Machine-learning estimates, not calculations

According to ML-estimated r2SCAN+rVV10, the AlB$_{2}$(10$\bar{1}$2)/FeSi(100) interface (remark: this method failed a lab check: work of separation) has a work of separation of 3.62 J/m².
According to ML-estimated r2SCAN+rVV10, the ScSb(100)/Ti(10$\bar{1}$1) interface has a work of separation of 2.64 J/m².
According to ML-estimated r2SCAN+rVV10, Pnma ScAlO3(001) on P42/mnm GeO2(100) has a work of separation of 2.29 J/m².
At the ML-estimated r2SCAN+rVV10 level, the NiSi(111)/Al(111) interface shows a work of separation of 3.08 J/m².
At the ML-estimated r2SCAN+rVV10 level, the RuB$_{2}$(100)/Ti$_{2}$AlN(0001) interface shows a work of separation of 5.46 J/m².
According to ML-estimated r2SCAN+rVV10, Fm-3m YB12(111) on P63/mmc Zn(0001) has a work of separation of 2.51 J/m².
At the ML-estimated r2SCAN+rVV10 level, the Sm$_{2}$O$_{2}$Se(01$\bar{1}$1)/SrCO$_{3}$(001) interface shows a work of separation of 0.56 J/m².
According to ML-estimated r2SCAN+rVV10, the interface between Mg(0001) and BaO-terminated BaSnO$_{3}$(001) (remark: this method failed a lab check: a work of adhesion's change between two substrates) has a work of separation of 0.69 J/m².
At the ML-estimated r2SCAN+rVV10 level, the CaAg(010)/Ru(10$\bar{1}$0) interface shows a work of separation of 2.69 J/m².
According to ML-estimated r2SCAN+rVV10, the hexagonal La(0001)/Sc$_{2}$C(0001) interface has a work of separation of 1.95 J/m².
At the ML-estimated r2SCAN+rVV10 level, the TiRu(110)/Ni$_{3}$N(0001) interface shows a work of separation of 4.82 J/m².
According to ML-estimated r2SCAN+rVV10, the FePt(001)/Pt$_{2}$Si(112) interface has a work of separation of 4 J/m².
At the ML-estimated r2SCAN+rVV10 level, the KZnF$_{3}$(100)/Cu$_{3}$TaSe$_{4}$(100) interface shows a work of separation of 0.63 J/m².
According to ML-estimated r2SCAN+rVV10, Pnma TiB(101) on C2/c BiVO4(110) (remark: this method failed a lab check: work of separation) has a work of separation of 3.66 J/m².
According to ML-estimated r2SCAN+rVV10, the MgO(100)/SrF$_{2}$(111) interface has a work of separation of 0.43 J/m².
According to ML-estimated r2SCAN+rVV10, P4/nmm ZrSiSe(001) on P6222 NbGe2(10-11) has a work of separation of 0.95 J/m².
At the ML-estimated r2SCAN+rVV10 level, Pnma Nb2C(100) on Pmn21 Cu2MgSiSe4(010) (remark: this method failed a lab check: work of separation) shows a work of separation of 2.13 J/m².
According to ML-estimated r2SCAN+rVV10, the RuB$_{2}$(110)/Ni(100) interface has a work of separation of 4.46 J/m².
At the ML-estimated r2SCAN+rVV10 level, the YMg(110)/SrAg$_{5}$(11$\bar{2}$1) interface shows a work of separation of 1.9 J/m².
At the ML-estimated r2SCAN+rVV10 level, the Cu$_{2}$SnTe$_{3}$(010)/LaRh(111) interface shows a work of separation of 1.83 J/m².
According to ML-estimated r2SCAN+rVV10, the NbAs(001)/V$_{3}$S(110) interface has a work of separation of 4.06 J/m².
At the ML-estimated r2SCAN+rVV10 level, the Na$_{4}$OI$_{2}$(001)/GaP(110) interface shows a work of separation of 0.23 J/m².
According to ML-estimated r2SCAN+rVV10, the monoclinic Ga$_{2}$O$_{3}$(100)/AlInP$_{2}$(100) [zincblende (110)] interface has a work of separation of 0.81 J/m².
At the ML-estimated r2SCAN+rVV10 level, the RuO$_{2}$(101)/TiRu(110) interface shows a work of separation of 4.64 J/m².